Estimates, from a fitted model

Columns: ML-estimated bandgap [eV]; ML-estimated formation enthalpy [eV/atom]
C₆SClF₅ is 3.77, -0.70
Ni₂CdGeS₄ (Pmn2₁, No. 31) is 1.32, -0.51
Zn₀.₈₅S₀.₇Ga₀.₁₅P₀.₃ is 2.56, -0.86
Sm₂As₂O₇F₂ is 5.36, -2.85
HgS₆As₃Ag is 1.79, -0.17
GaCa₁.₇Sr₀.₃VO₆ is 2.77, -2.89
In0.39Ga0.61As is 0.88, -0.35
Al4CO3.94S0.06 is 5.18, -2.64